These calculated values have been blurred a little, so none is exact

{"formula": "monoclinic HfO2", "case": "Al_Hf-Si_Hf complex", "xc": "approximate HSE06", "0/-1 charge-state transition energy above the VBM [eV]": 0.72}
{"formula": "zinc-blende SiGe", "case": "nearest-neighbour configuration of an extra F atom between lattice sites and O at an interstitial site, an ordered alloy", "xc": "approximate HSE06", "position of the +1/-1 level above the VBM [eV]": 0.19}